Machine-learning estimates, not calculations

Compound, Space group, Case, Functional, Remark, Result
zinc-blende ZnS, F-43m, Re_Zn substitution beside a boron atom occupying a zinc site, ML-estimated HSE06, -, binding energy (positive if they attract) (B_Zn(+1) + Re_Zn(+2) → B_Zn–Re_Zn(+3)) -0.55 eV
LiTaO3, -, "Sb_int(+1), rhombohedral", estimated HSE06, -, long-range migration barrier 1.06 eV
zinc-blende InP, -, Al_In-V_In pair with charge -3, estimated HSE06, -, migration barrier 2.2 eV
rutile (TiO2), -, Na_Ti-Sr_Ti complex, ML-predicted HSE06, shallow levels aren't counted, ε(0/-1) − E_V 0.42 eV
monoclinic ZrO2, -, "Ta replacing a Zr atom next to an extra, interstitial Na atom", estimated HSE06, -, stabilization energy of the pair in Ta_Zr(0) + Na_i(+1) → Ta_Zr–Na_i(+1) 0.15 eV
wurtzite AlN, -, Cr_i-N_i complex, surrogate HSE06, shallow levels aren't counted, +1/0 thermodynamic level below the CBM 2.76 eV
β-Si3N4, -, complex of As on the Si sublattice and one O atom in an interstitial position at nearest-neighbour separation, ML-HSE06, shallow levels aren't counted, "0/-1 level, VBM-referenced 1.53 eV"
MgO, Fm-3m, one Zn atom in place of a host Mg atom directly beside an interstitial C atom, ML-predicted HSE06, -, "energy lowering upon pairing, Zn_Mg(0) + C_i(+4) → Zn_Mg–C_i(+4) 0.78 eV"
ZrSiO4, I41/amd, Be occupying one Zr site paired with substitutional In on the Zr site at nearest-neighbour distance, ML-predicted HSE06, -, binding energy of the complex formed via Be_Zr(-2) + In_Zr(-1) → Be_Zr–In_Zr(-3) -0.42 eV
wurtzite ZnO, P63mc, 1NN complex of the C_O substitutional defect with the Mg_Zn substitutional defect, surrogate HSE06, shallow levels aren't counted, transition level for 0/-1 relative to the VBM 1.94 eV
diamond-cubic Ge, -, O on Ge's site next to interstitial Li, ML-estimated HSE06, -, stabilization energy of the pair in O_Ge(-2) + Li_i(+1) → O_Ge–Li_i(-1) 1.34 eV
C, Fd-3m, Ga_C-Mg_C complex, ML-HSE06, -, reaction energy gain for Ga_C(0) + Mg_C(+1) → Ga_C–Mg_C(+1) 4.49 eV
"In0.5Ga0.5As, with In and Ga in alternate (001) planes (the real alloy is mostly random)", -, complex of an extra H atom between lattice sites and substitutional Y on the Ga site at nearest-neighbour separation, ML-predicted HSE06, -, binding energy (positive if they attract) (Y_Ga(0) + H_i(+1) → Y_Ga–H_i(+1)) 0.25 eV
TaC, -, "Na_Ta + V_Ta complex, rock-salt", surrogate r2SCAN, -, migration energy 4.79 eV
rhombohedral LaAlO3, -, one Sc atom in place of a host Al atom directly beside Sn on the Al sublattice, ML-HSE06, shallow levels aren't counted, transition level below conduction band (+2/+1) 5.27 eV
orthorhombic Si2N2O, -, nearest-neighbour pair of Zr at a site normally held by Si and substitutional B on the Si site, ML-predicted HSE06, -, Fermi-level-dependent binding energy at the valence band's top 0.62 eV